Machine-learning estimates, not calculations

At the estimated r2SCAN+rVV10 level, a NiTe2(0001) [P-3m1]/LiBr(100) [Fm-3m] junction (remark: this method failed a lab check: work of separation) shows a W_sep of 0.22 J m-2.
At the estimated r2SCAN+rVV10 level, a ZrSi(010) [Cmcm]/SrCuAs(10-10) [P63/mmc] junction (remark: this method failed a lab check: work of separation) shows a W_sep of 1.35 J m-2.